These calculated values have been blurred a little, so none is exact.

We consider a LaOCl/PbI2 van der Waals heterostructure (remark: this method failed a lab check: barrier for holes), for which the approximate r²SCAN+rVV10 with HSE06 band edges band offset VBM(PbI2) − VBM(LaOCl) is about 1.4 eV.
The band offset VBM(HfNBr) − VBM(WTeSe) that approximate r²SCAN+rVV10 with HSE06 band edges assigns to a WTeSe/HfNBr van der Waals heterostructure (remark: this method failed a lab check: barrier for holes) is -1.7 eV.
With the approximate r²SCAN+rVV10 with HSE06 band edges functional, the band offset VBM(WSe2) − VBM(PtS2) for PtS2 on WSe2 (remark: this method failed a lab check: barrier for holes) works out to about 1.7 eV.
For a HfNBr/BiTeCl van der Waals heterostructure (remark: this method failed a lab check: barrier for holes), the band offset VBM(BiTeCl) − VBM(HfNBr) at the approximate r²SCAN+rVV10 with HSE06 band edges level of theory is about -0.08 eV.
In this work, the band offset VBM(SnS2) − VBM(MoSTe) for a MoSTe/SnS2 van der Waals heterostructure (remark: unreliable, as it has next to no gap; this method failed a lab check: barrier for holes) at the approximate r²SCAN+rVV10 with HSE06 band edges level is -2.17 eV.
Question: For PbO on Mo0.25W0.75Te2 (remark: this method failed a lab check: barrier for holes), what is the band offset VBM(Mo0.25W0.75Te2) − VBM(PbO) in approximate r²SCAN+rVV10 with HSE06 band edges? Answer: about 0.61 eV.
We consider a WTeS/WSe2 van der Waals heterostructure (remark: this method failed a lab check: barrier for holes), for which the approximate r²SCAN+rVV10 with HSE06 band edges band offset VBM(WSe2) − VBM(WTeS) is about 0.57 eV.
Note on a ZrSe2/SnS2 van der Waals heterostructure (remark: this method failed a lab check: barrier for holes): band offset VBM(SnS2) − VBM(ZrSe2) with approximate r²SCAN+rVV10 with HSE06 band edges is about -1.3 eV.
The value we adopt for the approximate r²SCAN+rVV10 with HSE06 band edges band offset VBM(MoSSe) − VBM(Bi2Te3) of a Bi2Te3/MoSSe van der Waals heterostructure (remark: this method failed a lab check: barrier for holes) is about 0.1 eV.
Next is a CF/SbI3 van der Waals heterostructure (remark: this method failed a lab check: barrier for holes), where approximate r²SCAN+rVV10 with HSE06 band edges puts the band offset VBM(SbI3) − VBM(CF) at 2.84 eV.
Approximate r²SCAN+rVV10 with HSE06 band edges puts the band offset VBM(antimonene) − VBM(GeH) for a GeH/antimonene van der Waals heterostructure (remark: this method failed a lab check: barrier for holes) at about -0.04 eV.
The approximate r²SCAN+rVV10 with HSE06 band edges result for the band offset VBM(MoSi2N4) − VBM(Mo0.25W0.75S2) of a W0.75Mo0.25S2/MoSi2N4 van der Waals heterostructure (remark: this method failed a lab check: barrier for holes) is 0.2 eV.
In approximate r²SCAN+rVV10 with HSE06 band edges, the band offset VBM(WSSe) − VBM(Mo0.5W0.5Se2) associated with a W0.5Mo0.5Se2/WSSe van der Waals heterostructure (remark: this method failed a lab check: barrier for holes) is 0.11 eV.
